Surrogate-model predictions

tetragonal CoSn₂(100)/hexagonal MgB₂(10-10)
functional: estimated r2SCAN+rVV10
separation work: 1.94 J m⁻²

Im-3m Mo(110) on Cmcm YGe3(010)
functional: estimated r2SCAN+rVV10
separation work: 4.2 J m⁻²

hexagonal NdGa₂(0001)/orthorhombic Ag₂BaSnSe₄(010)
functional: estimated r2SCAN+rVV10
remark: this method failed a lab check: work of separation
separation work: 2.35 J m⁻²

Cmcm ZrGe2(010) on R-3m RbPrSe2(0001)
functional: estimated r2SCAN+rVV10
remark: this method failed a lab check: work of separation
separation work: 0.44 J m⁻²

orthorhombic SrRuO₃(010)/trigonal Ni₂In₃(10-10)
functional: estimated r2SCAN+rVV10
separation work: 2.25 J m⁻²

I4/mmm WSi2(110) on P63/mmc Ti3AlC2(0001)
functional: estimated r2SCAN+rVV10
separation work: 4.82 J m⁻²

cubic Co(110)/cubic NdCd(110)
functional: estimated r2SCAN+rVV10
separation work: 3.18 J m⁻²

Im-3m V(100) on R-3c Ti2O3(11-20)
functional: estimated r2SCAN+rVV10
separation work: 3.29 J m⁻²

P-31m Ta2N(10-10) on I41/amd YSi2(001)
functional: estimated r2SCAN+rVV10
separation work: 2.97 J m⁻²

I4/mmm Gd2BiO2(101) on Fm-3m Ag(110)
functional: estimated r2SCAN+rVV10
separation work: 1.16 J m⁻²

P63/mcm Hf5Si3(0001) on Pm-3m ZrRh3(100)
functional: estimated r2SCAN+rVV10
separation work: 5.45 J m⁻²

Pt₃Sn(111)–SnO2-terminated cubic perovskite-type BaSnO₃(001) interface
functional: estimated r2SCAN+rVV10
remark: this method failed a lab check: a work of adhesion's change between two substrates
ideal work of separation (W_sep): 1.6 J m⁻²

cubic SrPd₂(110)/monoclinic Ta₂Se₃(10-1)
functional: estimated r2SCAN+rVV10
separation work: 1.42 J m⁻²

cubic Ar(111)/rhombohedral RbSmS₂(0001)
functional: estimated r2SCAN+rVV10
separation work: 0.09 J m⁻²

Cmcm ScGe(010) on I-42d ZnGeAs2(110)
functional: estimated r2SCAN+rVV10
remark: this method failed a lab check: work of separation
separation work: 1.53 J m⁻²

cubic Sc₃InN(100)/cubic MgCu₂(100)
functional: estimated r2SCAN+rVV10
separation work: 2.56 J m⁻²